| Compound | Symmetry | Case | Functional | Remark | Result |
|---|---|---|---|---|---|
| strontium pyroniobate | #227 | - | ML-r²SCAN | - | E_f -3.13 eV per atom |
| In8Pb2Sn | R-3m | - | ML-r²SCAN | - | plasma frequency 7.02 eV |
| Ba4PaIr3O12 | #166 | - | ML-r²SCAN | - | m_h 2.57 m0 |
| Pm2GeNbN5 | Cmc21 | - | ML-r²SCAN | - | m_h 0.97 m0 |
| junction between CaZrO3 and Ba0.5Sr0.5TiO3, pseudomorphic on NdScO3(001) | - | - | an ML model of a dielectric-dependent hybrid+SOC | this method failed a lab check | CBM of Ba0.5Sr0.5TiO3 relative to CaZrO3 -2.10 eV |
| La8SbAs5P2 | Pm | - | ML-r²SCAN | - | predicted band gap 0.00 eV |
| gallium-germanium-tellurium glass (22 at.% Ga, 34 at.% Ge and 44 at.% Te) | - | - | ML-r²SCAN+rVV10 | a learned potential made the glass | density 5.38 g/cc |
| CuBa gate on a-ZrO2 | - | - | ML-r²SCAN | a learned potential made the glass | unrelaxed W_ad 2.46 J m⁻² |
| Mg3CrS6 | #148 | (0001) face | ML-r²SCAN | - | surface energy 0.35 J m⁻² |
| ordered Ge0.25Si0.75S2 | #81 | - | ML-r²SCAN and r²SCAN+rVV10 | - | electronic dielectric constant 5.19 |
| Ni3C(01-12) [R-3c]/InP(110) [F-43m] stack | - | - | ML-r²SCAN+rVV10 with HSE06 band edges | this method failed a lab check | electron injection barrier 0.44 eV |
| ZnCu3Ga2Sn2O12 | #12 | - | ML-r²SCAN | - | predicted band gap 0.00 eV |
| yttrium pyrogermanate | #14 | (0 1 0) face | ML-r²SCAN | - | VBM depth below vacuum 7.07 eV |
| RbCr3S4 | P63/mmc | - | ML-r²SCAN+rVV10 | - | shear modulus G 33.8 GPa |
| PdSe3 | P21/m | - | ML-r²SCAN, from the Fermi surface | - | mean free-carrier plasma frequency ω_pl 2.53 eV |
| FeNbSe3 | #198 | - | ML-r²SCAN+rVV10 | - | plasma frequency 0.81 eV |
| monolayer BiOBr in contact with Tl(0001) | - | - | ML-r²SCAN+rVV10 with HSE06 band edges | this method failed a lab check | electron injection barrier -0.52 eV |
| gallium-germanium-antimony glass (13 at.% Ga, 23 at.% Ge and 64 at.% Sb) | - | - | ML-HSE | a learned potential made the glass | predicted band gap E_g excluding band-tail states 1.33 eV |
| strontium tungstate | #88 | strontium diffusion via vacancies, ion charge: 2, path: the easiest | ML-r²SCAN on a learned potential's paths | - | barrier height for migration 1.83 eV |
| Sc2IrCuAl4 | #38 | - | ML-r²SCAN | - | plasma frequency 3.72 eV |
| CaNb4Al4B4 | #166 | (01-15) face | ML-r²SCAN | - | electron work function 3.86 eV |
| Sn(100) on IrO2(110) | - | - | ML-r²SCAN+rVV10 | this method failed a lab check | ideal work of separation 2.27 J m⁻² |
| junction between SrTiO3 and CaSnO3, pseudomorphic on KTa0.5Sb0.5O3(001) | - | - | an ML model of a dielectric-dependent hybrid+SOC | this method failed a lab check | CBM of CaSnO3 relative to SrTiO3 0.33 eV |
| NiP2TeO8 | #11 | - | ML-r²SCAN+U | - | K_0 45.1 GPa |
| Cs3Sr3BS6 | P21 | - | ML-r²SCAN+rVV10 | - | m_h 5.5 m0 |
| zircon-type ZrSiO4 | - | neutral silicon vacancy, Si-rich | ML-r²SCAN | - | ΔE_f 13.97 eV |
| BaOsTeO6 | #149 | - | ML-HSE | - | electronic dielectric constant 3.97 |
| Zn2GaAgTe2Se4S5 | I-42m | - | ML-r²SCAN | - | average lattice thermal conductivity κ_L at room temperature without isotope scattering (Boltzmann transport equation, r2SCAN) 1.00 W/m-K |
| DyCo3Si4Os4Pt | #107 | - | ML-r²SCAN | - | K_0 234 GPa |
| Al8Cr3O15 | P2/m | - | ML-r²SCAN+U | - | K_0 181 GPa |
| WN(10-10) [P-6m2]/WS2(0001) [P63/mmc] | - | - | ML-r²SCAN+rVV10 | this method failed a lab check | ideal work of separation 0.41 J m⁻² |
| C3H8Cl5N2NaO2Ta | #2 | (1 0 1) face, from the bulk band edges | ML-r²SCAN+rVV10 | - | VBM depth below vacuum 6.76 eV |